{"compound": "SrMg2B9", "space_group": "R-3m", "method": "ML-r²SCAN, quasi-harmonic to first order", "mean linear thermal expansion at 300 K by r2SCAN [10⁻⁶/K]": 7.2}
{"compound": "TaHf2Ni9", "space_group": "R-3m", "method": "ML-r²SCAN", "mean linear thermal expansion at 300 K [ppm/K]": 9.3}
{"compound": "SrRhAsO6", "space_group": "P312", "method": "ML-r²SCAN", "mean linear thermal expansion at 300 K [ppm/K]": 6.5}
{"compound": "LaTiOsPt2", "space_group": "Pmmn", "method": "ML-r²SCAN, quasi-harmonic to first order", "mean linear thermal expansion at 300 K by r2SCAN [10⁻⁶/K]": 8.2}